Estimates from a network trained on simulations for materials that may not exist:

Compound	Space group	System	Functional	Remark	Result
amorphous Si-Sr-O (cation ratio Si:Sr = 62:38)	-	-	ML-r2SCAN+rVV10	a learned potential made the glass	mass density 3.3 g cm⁻³
junction between AlGaSb (93.75% Al) and Zn0.8125Mg0.1875S0.375Te0.625 grown on InAs(001)	-	-	ML-HSE06+SOC	this method failed a lab check	valence band discontinuity ΔEv (positive if higher in Al0.9375Ga0.0625Sb) 0.7 eV
Ru2B3/ZnSe (001) Schottky contact	-	-	ML-r²SCAN	-	energy per unit interface area 1.5 J m-2
ML MoSSe (Se side down)/Mo (111) interface	-	-	ML-r2SCAN+rVV10 with HSE06 band edges	this method failed a lab check	n-type SBH 0.8 eV
amorphous Si42Ge14Te44	-	-	ML-r2SCAN with HSE06's shift	a learned potential made the glass; this method failed a lab check	estimated optical gap E_opt from Tauc extrapolation 0.9 eV
CoTi2WN5 (cobalt titanium tungsten nitride)	Pmn21	-	ML-r²SCAN	-	estimated band gap Eg 0.0 eV
TlAgZn2As2S6	I222	-	ML-r²SCAN	without LO-TO splitting	highest-frequency Γ mode without LO–TO splitting 381 cm⁻¹
InBi3O6	P63mc	-	ML-r²SCAN	-	modulus of rigidity 27 GPa
La4NiMn3O12 (lanthanum nickel manganese oxide)	Pm	-	ML-r2SCAN+U	-	ΔHf -2.9 eV per atom
orthorhombic ScSi (111)/cubic Hg3S2Cl2 (100)	-	-	ML-r2SCAN+rVV10 with HSE06 band edges	this method failed a lab check	n-type SBH 0.4 eV
CdTeI	C2/m	-	ML-r2SCAN+rVV10	-	hole effective mass mh* 0.7 mₑ
BiZn2GaS4 (bismuth zinc gallium sulfide)	I-42m	(101) facet, from the bulk band edges	ML-r²SCAN	-	VBM depth below vacuum 5.3 eV